Estimates for ideal, clean interfaces

fluorite-type NiSi₂(111) with a Na(110) overlayer by ML-estimated r²SCAN+rVV10 (remark: this method has passed no lab check, and failed one on pairs that react) => work of separation 1.46 J/m²
Ru(101̄1)/MgAg(110) junction by ML-estimated r²SCAN+rVV10 => work of separation 3.22 J/m²
anti-rutile-type Ti₂N(110) with a Rh(111) overlayer by ML-estimated r²SCAN+rVV10 (remark: this method has passed no lab check, and failed one on pairs that react) => work of separation 4.57 J/m²
Ru-ended caesium chloride-type RuSi(111) with a Ni(001) overlayer by ML-estimated r²SCAN+rVV10 (remark: this method has passed no lab check, and failed one on pairs that react) => work of separation 3.92 J/m²
Zr₂Ni(110)/PrBr₃(112̄0) junction by ML-estimated r²SCAN+rVV10 (remark: this method failed a lab check: work of separation) => work of separation 1.12 J/m²
Ti₂AlN(0001)/KErTe₂(101̄4) junction by ML-estimated r²SCAN+rVV10 (remark: this method failed a lab check: work of separation) => work of separation 1.67 J/m²
Re(101̄0)/Ti₅Te₄(110) junction by ML-estimated r²SCAN+rVV10 => work of separation 2.03 J/m²
SnO₂(100)/MgMoN₂(101̄0) junction by ML-estimated r²SCAN+rVV10 => work of separation 1.57 J/m²
CuGaO₂(011̄2)/CuBSe₂(110) junction by ML-estimated r²SCAN+rVV10 => work of separation 0.47 J/m²
Fm-3m TaC(100) on Pnnm RuSb2(110) by ML-estimated r²SCAN+rVV10 (remark: this method failed a lab check: work of separation) => work of separation 1.09 J/m²
P4/nmm PrOI(001) on I4/mmm Ba2ZnN2(101) by ML-estimated r²SCAN+rVV10 => work of separation 0.26 J/m²
Fm-3m ZrC(100) on Cmce Bi2TeO6(010) by ML-estimated r²SCAN+rVV10 (remark: this method failed a lab check: work of separation) => work of separation 2.34 J/m²
K₃As(0001)/GaAsO₄(0001) junction by ML-estimated r²SCAN+rVV10 => work of separation 2.19 J/m²
Fm-3m NbN(100) on I4/mmm Ba3In2O6(001) by ML-estimated r²SCAN+rVV10 (remark: this method failed a lab check: work of separation) => work of separation 1.36 J/m²
ZrMo₂(111)/YAg(111) junction by ML-estimated r²SCAN+rVV10 => work of separation 3.9 J/m²
tetragonal HfO₂(101)/PrN(100) junction by ML-estimated r²SCAN+rVV10 => work of separation 1.01 J/m²
HfTe₂(0001)/TbN(100) junction by ML-estimated r²SCAN+rVV10 (remark: this method failed a lab check: work of separation) => work of separation 0.52 J/m²
CuBSe₂(101)/monoclinic HfZrO₄(102̄) [ferroelectric hafnia (210)] junction by ML-estimated r²SCAN+rVV10 => work of separation 1.26 J/m²
LaSb(100)/Fe(110) junction by ML-estimated r²SCAN+rVV10 => work of separation 2.17 J/m²
P6/mmm LaZn5(11-21) on P43212 Y2Ge2O7(001) by ML-estimated r²SCAN+rVV10 (remark: this method failed a lab check: work of separation) => work of separation 1.29 J/m²
CuGaS₂(110)/In₄Sn₃O₁₂(001) junction by ML-estimated r²SCAN+rVV10 => work of separation 1.04 J/m²
BaAg₅(112̄1)/Cr₂AlC(0001) junction by ML-estimated r²SCAN+rVV10 => work of separation 2.58 J/m²
Co₂B(101)/NiSi(001) junction by ML-estimated r²SCAN+rVV10 => work of separation 4.31 J/m²
CoGa₃(111)/AlSb(111)A junction by ML-estimated r²SCAN+rVV10 (remark: this method failed a lab check: work of separation) => work of separation 1.5 J/m²